Surrogate-model predictions

{"compound": "interface between K (110) and KBr (110) (rock salt structure)", "method": "ML-r2SCAN+rVV10", "remark": "this method failed a lab check: a work of adhesion's change between two substrates", "interfacial cleavage energy [J/m^2]": 0.27}
{"compound": "Fm-3m HoTe (100)/F-43m ZnSe (110)", "method": "ML-r2SCAN+rVV10", "remark": "this method failed a lab check: work of separation", "work of separation (WoS) [J/m^2]": 0.59}
{"compound": "Pm-3m MgAu (111)/P4/mmm MnIr (101)", "method": "ML-r2SCAN+rVV10", "work of separation (WoS) [J/m^2]": 2.65}
{"compound": "P63/mcm Ti5Si3 (10-10)/P2/c ScNbO4 (110)", "method": "ML-r2SCAN+rVV10", "remark": "this method failed a lab check: work of separation", "work of separation (WoS) [J/m^2]": 2.99}
{"compound": "Fm-3m Pb (111)/Cmcm CaSO4 (100)", "method": "ML-r2SCAN+rVV10", "remark": "this method failed a lab check: work of separation", "work of separation (WoS) [J/m^2]": 0.31}
{"compound": "Pm-3m VTc (110)/Pm-3m NdZn (100)", "method": "ML-r2SCAN+rVV10", "work of separation (WoS) [J/m^2]": 3.39}
{"compound": "Pm-3m MgAg (100)/P21/m ZrTe3 (001)", "method": "ML-r2SCAN+rVV10", "work of separation (WoS) [J/m^2]": 1.09}
{"compound": "Ta(110) on NiSi2(111) (fluorite structure)", "method": "ML-r2SCAN+rVV10", "remark": "this method has passed no lab check, and failed one on pairs that react", "interfacial cleavage energy [J/m^2]": 3.84}
{"compound": "Pm-3m SmRh (111)/R-3m CuAlO2 (11-20)", "method": "ML-r2SCAN+rVV10", "remark": "this method failed a lab check: work of separation", "work of separation (WoS) [J/m^2]": 2.08}
{"compound": "Pm-3n Nb3Pt(110) on Cmcm TiSi2(021)", "method": "ML-r2SCAN+rVV10", "work of separation (WoS) [J/m^2]": 4.32}
{"compound": "P63/mmc Hf(10-10) on I41/a CaMoO4(101)", "method": "ML-r2SCAN+rVV10", "remark": "this method failed a lab check: work of separation", "work of separation (WoS) [J/m^2]": 1.84}
{"compound": "Pm-3m PrB6 (111)/P6222 NbGe2 (0001)", "method": "ML-r2SCAN+rVV10", "work of separation (WoS) [J/m^2]": 2.26}
{"compound": "Fm-3m MgS (100)/P21/c NdSe2 (100)", "method": "ML-r2SCAN+rVV10", "work of separation (WoS) [J/m^2]": 0.42}
{"compound": "Fm-3m Li2Te (111)/R-3m YOF (0001)", "method": "ML-r2SCAN+rVV10", "work of separation (WoS) [J/m^2]": 0.37}
{"compound": "Pbcn W2C (010)/P42/mnm Ti2N (111)", "method": "ML-r2SCAN+rVV10", "work of separation (WoS) [J/m^2]": 4.91}
{"compound": "Fm-3m HfC (100)/Pnma Ni2Si (001)", "method": "ML-r2SCAN+rVV10", "work of separation (WoS) [J/m^2]": 2.87}
{"compound": "P6/mmm AlB2(0001) on Fm-3m ErAs(100)", "method": "ML-r2SCAN+rVV10", "work of separation (WoS) [J/m^2]": 1.45}
{"compound": "P63/mmc La (0001)/P63/mmc Co (10-10)", "method": "ML-r2SCAN+rVV10", "work of separation (WoS) [J/m^2]": 3.49}
{"compound": "Pm-3m VTc(111) on Pa-3 PdAs2(111)", "method": "ML-r2SCAN+rVV10", "work of separation (WoS) [J/m^2]": 4.2}
{"compound": "Pmmn Ag3Sn (100)/Im-3m Na (110)", "method": "ML-r2SCAN+rVV10", "work of separation (WoS) [J/m^2]": 1.09}
{"compound": "I4/mmm Rb2HgO2(110) on I41/a CaWO4(001)", "method": "ML-r2SCAN+rVV10", "work of separation (WoS) [J/m^2]": 0.48}
{"compound": "interface between Cu (111) and TiO2 (001) (brookite structure)", "method": "ML-r2SCAN+rVV10", "remark": "this method failed a lab check: a work of adhesion's change between two substrates", "interfacial cleavage energy [J/m^2]": 1.12}
{"compound": "Fm-3m Au (111)/Fm-3m LaMg3 (100)", "method": "ML-r2SCAN+rVV10", "work of separation (WoS) [J/m^2]": 2.83}
{"compound": "Fm-3m Al (111)/I41/amd Sn (110)", "method": "ML-r2SCAN+rVV10", "work of separation (WoS) [J/m^2]": 1.29}